BaCaHf7O16 (R3), pair of Ca_Hf and Hf_Ca antisite defects, charge: 0 by ML-DFT (r2SCAN) => defect formation energy E_form of a closely spaced antisite pair 1.34 eV
Y4AlSbS9 (Aea2), S and Sb on each other's sites, charge: 0 by ML-r2SCAN+rVV10 => defect formation energy E_form of a closely spaced antisite pair 3.18 eV
La2IrTe (R-3m), pair of La_Ir and Ir_La antisite defects, charge: 0 by ML-DFT (r2SCAN) => defect formation energy E_form of a closely spaced antisite pair 4.93 eV
Er5Al2CoSi5 (Pnma), pair of Si_Er and Er_Si antisite defects, charge: 0 by ML-DFT (r2SCAN) => defect formation energy E_form of a closely spaced antisite pair 3.94 eV
scandium diboride (P6/mmm), pair of B_Sc and Sc_B antisite defects, charge: 0 by ML-DFT (r2SCAN) => defect formation energy E_form of a closely spaced antisite pair 11.46 eV
ZrSc2Zn17Fe3 (P-3m1), pair of Zn_Zr and Zr_Zn antisite defects, charge: 0 by ML-DFT (r2SCAN) => defect formation energy E_form of a closely spaced antisite pair 1.25 eV
Tl9GaTe6 (I4/m), pair of Ga_Tl and Tl_Ga antisite defects, charge: 0 by ML-r2SCAN+rVV10 => defect formation energy E_form of a closely spaced antisite pair 0.91 eV
LiSnBi3 (R3m), pair of Bi_Sn and Sn_Bi antisite defects, charge: 0 by ML-DFT (r2SCAN) => defect formation energy E_form of a closely spaced antisite pair -0.05 eV
Zr2Sn2In (P42/mnm), Sn and In on each other's sites, charge: 0 by ML-DFT (r2SCAN) => defect formation energy E_form of a closely spaced antisite pair 0.32 eV
MgGe (Cmcm), pair of Mg_Ge and Ge_Mg antisite defects, charge: 0 by ML-DFT (r2SCAN) => defect formation energy E_form of a closely spaced antisite pair 1.85 eV
CaNi4Zn8 (I4/mmm), pair of Ni_Zn and Zn_Ni antisite defects, charge: 0 by ML-DFT (r2SCAN) => defect formation energy E_form of a closely spaced antisite pair 0.28 eV
MnRu3 (P63/mmc), Ru and Mn on each other's sites, charge: 0 by ML-DFT (r2SCAN) => defect formation energy E_form of a closely spaced antisite pair 0.11 eV